compound  theory  remark  Ec − EF at the interface [eV]
ZrB2 on Si(001), with segregated Li  ML-r2SCAN with HSE06 band edges  this method failed a lab check  0.3
YGe contact to AlN(000-1)  ML-r2SCAN with HSE06 band edges  this method failed a lab check  2.6
ZrIr3 contact to GaAs(110)  ML-r2SCAN with HSE06 band edges  this method failed a lab check  0.5
Er5Si3 contact to c-BN(001)  ML-r2SCAN with HSE06 band edges  this method failed a lab check; 4f levels left out  3.3
ReO3 contact to H-terminated diamond(001)  ML-r2SCAN with HSE06 band edges  this method failed a lab check  4.9
ZrRu contact to AlGaAs2(001)  ML-r2SCAN with HSE06 band edges  this method failed a lab check  0.8
NbS on diamond(110)  ML-r2SCAN with HSE06 band edges  this method failed a lab check  4.0
RhPb2 contact to Ge(111)  ML-r2SCAN with HSE06 band edges  this method failed a lab check  0.7
BeCo contact to ZnO(000-1)  ML-r2SCAN with HSE06 band edges  this method failed a lab check  0.0
ScRu contact to H-terminated diamond(111)  ML-r2SCAN with HSE06 band edges  this method failed a lab check  4.2
ScB12 contact to diamond(001)  ML-r2SCAN with HSE06 band edges  this method failed a lab check  4.6
Sc3In contact to Ge(111)  ML-r2SCAN with HSE06 band edges  this method failed a lab check  0.4